Surrogate-model predictions for known or invented materials (not simulated directly).

| Formula | Space group | Case | Functional | Result |
|---|---|---|---|---|
| triclinic SiSTe | P1̄, #2 | - | ML-r2SCAN+rVV10 | mean lattice thermal conductivity with one isotope of each element at 300 K by the Boltzmann equation in r2SCAN 2.36 W/(m K) |
| rhombohedral BiFeB₂O₆ | R3̄, #148 | at 300 kelvin | ML-r2SCAN+U | isotopically pure lattice thermal conductivity 5.0 W/(m K) |
| tetragonal IrCdCs₂Se₄ | I4̄2m, #121 | temperature: 300 | ML-r2SCAN+rVV10 | mean lattice thermal conductivity with one isotope of each element at 300 K by the Boltzmann equation in r2SCAN 0.82 W/(m K) |
| tetragonal BeGeAs₂ | P4̄2c, #112 | temperature: 300 | ML-DFT (r2SCAN) | mean lattice thermal conductivity with one isotope of each element at 300 K by the Boltzmann equation in r2SCAN 60 W/(m K) |
| monoclinic W₃Mg₄Y₂Ba₂O₁₈ | C2/m, #12 | temperature: 300 | ML-DFT (r2SCAN) | mean lattice thermal conductivity with one isotope of each element at 300 K by the Boltzmann equation in r2SCAN 2.96 W/(m K) |
| triclinic WBa₂N₃ | P1̄, #2 | at 300 kelvin | ML-DFT (r2SCAN) | isotopically pure lattice thermal conductivity 2.68 W/(m K) |
| tetragonal Al₂PbS₄ | I422, #97 | temperature: 300 | ML-r2SCAN+rVV10 | mean lattice thermal conductivity with one isotope of each element at 300 K by the Boltzmann equation in r2SCAN 1.38 W/(m K) |
| orthorhombic CuKCsPO₄ | P2₁2₁2₁, #19 | - | ML-DFT (r2SCAN) | mean lattice thermal conductivity with one isotope of each element at 300 K by the Boltzmann equation in r2SCAN 0.67 W/(m K) |
| monoclinic Bi₂Cu₄Al₂Y₃AsSe₁₁ | Pm, #6 | temperature: 300 | ML-DFT (r2SCAN) | mean lattice thermal conductivity with one isotope of each element at 300 K by the Boltzmann equation in r2SCAN 0.95 W/(m K) |
| FrPbAs | R3m | at 300 K | ML-DFT (r2SCAN) | isotopically pure lattice thermal conductivity 1.20 W/(m K) |
| Ba2SrCa3O6 | P-1 | - | ML-DFT (r2SCAN) | mean lattice thermal conductivity with one isotope of each element at 300 K by the Boltzmann equation in r2SCAN 2.50 W/(m K) |
| rhombohedral CdK₂SeS | R3̄m, #166 | at 300 kelvin | ML-r2SCAN+rVV10 | isotopically pure lattice thermal conductivity 1.49 W/(m K) |
| hexagonal AlMnNd₃S₇ | P6₃, #173 | - | ML-DFT (r2SCAN) | mean lattice thermal conductivity with one isotope of each element at 300 K by the Boltzmann equation in r2SCAN 1.85 W/(m K) |
| triclinic perovskite bismuth nickel oxide | - | at 300 kelvin | ML-DFT (r2SCAN) | isotopically pure lattice thermal conductivity 3.10 W/(m K) |
| NiRuAsO6 | Pbcn | at 300 K | ML-r2SCAN+U | isotopically pure lattice thermal conductivity 14.0 W/(m K) |
| rhombohedral AgTlY₂O₄ | R3̄m, #166 | - | ML-r2SCAN+rVV10 | mean lattice thermal conductivity with one isotope of each element at 300 K by the Boltzmann equation in r2SCAN 5.0 W/(m K) |
| rhombohedral Ca₃Al₂S₆O₁₈ | R3̄c, #167 | at 300 kelvin | ML-DFT (r2SCAN) | isotopically pure lattice thermal conductivity 3.3 W/(m K) |
| monoclinic Pt₂ScYSb₂ | Pm, #6 | temperature: 300 | ML-DFT (r2SCAN) | mean lattice thermal conductivity with one isotope of each element at 300 K by the Boltzmann equation in r2SCAN 5.9 W/(m K) |
| trigonal GdSiAlO₅ | P3₁, #144 | - | ML-DFT (r2SCAN) | mean lattice thermal conductivity with one isotope of each element at 300 K by the Boltzmann equation in r2SCAN 3.6 W/(m K) |
| SrCoAs2O7 | P21/c | at 300 K | ML-r2SCAN+U | isotopically pure lattice thermal conductivity 2.46 W/(m K) |
| orthorhombic Ti₃Sn₂Ba₂O₁₂ | Pna2₁, #33 | temperature: 300 | ML-DFT (r2SCAN) | mean lattice thermal conductivity with one isotope of each element at 300 K by the Boltzmann equation in r2SCAN 2.52 W/(m K) |
| monoclinic ZrNiPr₂O₆ | P2₁/c, #14 | at 300 kelvin | ML-r2SCAN+U | isotopically pure lattice thermal conductivity 4.4 W/(m K) |
| PbMo2O8 | P21/c | temperature: 300 | ML-r2SCAN+rVV10 | mean lattice thermal conductivity with one isotope of each element at 300 K by the Boltzmann equation in r2SCAN 3.6 W/(m K) |
| triclinic Cr₃Ba₂O₈ | P1̄, #2 | at 300 kelvin | ML-r2SCAN+U | isotopically pure lattice thermal conductivity 4.8 W/(m K) |